Estimated by a model fitted to DFT

P6₃/mcm Nb₅N₆(0001) deposited on P1̄ Ca₂V₂O₇(001); ML-r2SCAN+rVV10 (remark: this method failed a lab check: work of separation); ideal work of separation (W_sep) 2.26 J/m²
Fm3̄m Co₂MnSn(100) deposited on Pm3̄m MgAu(100); ML-r2SCAN+rVV10; ideal work of separation (W_sep) 2.98 J/m²
Im3̄m W(110) deposited on P4₂/mnm MoO₂(101); ML-r2SCAN+rVV10; ideal work of separation (W_sep) 3.41 J/m²
I4/mcm Co₂B(101) deposited on Pbca ZnSb(010); ML-r2SCAN+rVV10 (remark: this method failed a lab check: work of separation); ideal work of separation (W_sep) 2.35 J/m²
Ag(001) coating on Ca-ended CaZrO₃(010); ML-r2SCAN+rVV10 (remark: this method failed a lab check: a work of adhesion's change between two substrates); separation work 0.81 J/m²
Fd3̄m LaNi₂(100) deposited on Fm3̄m LaS(100); ML-r2SCAN+rVV10; ideal work of separation (W_sep) 1.5 J/m²
Ca(001) coating on V₂C(111); ML-r2SCAN+rVV10 (remark: this method has passed no lab check, and failed one on pairs that react); separation work 2.09 J/m²
I4/mmm Pa(110) on C2/m CuAl(11-2); ML-r2SCAN+rVV10; ideal work of separation (W_sep) 3.2 J/m²
Ag(111) coating on Ti₂N(110); ML-r2SCAN+rVV10 (remark: this method has passed no lab check, and failed one on pairs that react); separation work 2.44 J/m²
P4₂/mnm IrO₂(101) deposited on P2₁/c SrNb₂O₆(101); ML-r2SCAN+rVV10 (remark: this method failed a lab check: work of separation); ideal work of separation (W_sep) 1.45 J/m²
Pm3̄m TlCl(110) deposited on Fm3̄m LiBr(110); ML-r2SCAN+rVV10; ideal work of separation (W_sep) 0.61 J/m²
Pm-3m Ti3AlC(111) on Imm2 Cu2GeTe3(010); ML-r2SCAN+rVV10; ideal work of separation (W_sep) 2.25 J/m²